Surrogate-model predictions

| formula | functional | remark | work per unit area to separate the interface into two free surfaces [J/m^2] |
|---|---|---|---|
| SrCl₂ (111)/RbPrSe₂ (0001) | estimated r2SCAN+rVV10 | - | 0.19 |
| Nb₃Se₄ (101̄0)/CsCuO (100) | estimated r2SCAN+rVV10 | this method failed a lab check: work of separation | 1.01 |
| GdNbO₄ (010)/PbTi₃O₇ (100) | estimated r2SCAN+rVV10 | - | 0.41 |
| RbLaSe₂ (0001)/SnO₂ (101) | estimated r2SCAN+rVV10 | - | 0.4 |
| SrMg (111)/Mn₅Ge₃ (101̄0) | estimated r2SCAN+rVV10 | - | 1.92 |
| Ni₂Si (001)/ZrSiSe (001) | estimated r2SCAN+rVV10 | - | 1.15 |
| ScAl₃ (111)/TbAs (100) | estimated r2SCAN+rVV10 | - | 1.44 |
| Pmn21 AgCu2PS4(010) on P-3m1 CaZn2P2(10-11) | estimated r2SCAN+rVV10 | - | 0.48 |